Estimated by a model fitted to DFT

1. m-ZrO2, complex of Te occupying one O site and the Y-on-Zr substitution at nearest-neighbour separation: surrogate HSE06 binding energy (positive if they attract) (Te_O(+2) + Y_Zr(-1) → Te_O–Y_Zr(+1)) 0.79 eV
2. α-quartz SiO2, Nb-on-Si substitution and Al at a site normally held by Si side by side: ML-estimated HSE06 neutral-state association energy 4.39 eV
3. β-Ga2O3 (C2/m), single Ba atom replacing Ga directly beside one As atom in place of a host Ga atom: surrogate HSE06 charge-conserving binding energy for As_Ga(+2) + Ba_Ga(0) → As_Ga–Ba_Ga(+2) 0.54 eV
4. monoclinic HfO2 (P21/c), selenium atom occupying an oxygen site next to tin on the hafnium site: ML-estimated HSE06 binding energy in the neutral charge state 0.61 eV
5. diamond cubic Si (Fd-3m), Sb_Si-Zn_Si pair: ML-HSE06 neutral binding energy 1.69 eV
6. bixbyite In2O3, Cl on O's site next to S on O's site: estimated HSE06 fixed-charge binding energy for Cl_O(+1) + S_O(+4) → Cl_O–S_O(+5) -0.87 eV
7. 4H-SiC, complex of Ga on the Si sublattice and N at an interstitial site at nearest-neighbour separation: ML-HSE06 reaction energy gain for Ga_Si(-1) + N_i(-1) → Ga_Si–N_i(-2) -0.55 eV
8. diamond-cubic Ge, H interstitial in the first coordination shell of the O-on-Ge substitution: surrogate HSE06 binding energy for E_F pinned at the conduction band's bottom 1.76 eV
9. wurtzite GaN (P63mc), Sc_Ga-C_i complex: surrogate HSE06 Fermi-level-dependent binding energy at the conduction band's bottom 0.65 eV
10. hexagonal BN, N_B-Sb_B pair: estimated HSE06 binding energy (attraction positive) for N_B(0) + Sb_B(0) → N_B–Sb_B(0) 1.23 eV
11. CuAu-I ordered InGaAs2 (P-4m2), W_Ga-Zr_In pair, an ordered alloy: ML-predicted HSE06 binding energy for all-neutral constituents -0.2 eV
12. zinc-blende SiGe (F-43m), As occupying one Si site and Bi at a site normally held by Ge side by side, an ordered alloy: estimated HSE06 binding energy in the neutral charge state 0.37 eV